Estimates from a network trained on simulations for known or invented materials (not calculations).

Al (I4/mmm), (001) surface; ML-DFT (r2SCAN); surface energy per unit area 1.09 J/m^2